At the ML-DFT-r2SCAN level, orthorhombic SrRhSn (space group No. 62) shows an interband contribution to ε_2 at 2 eV of 12.5.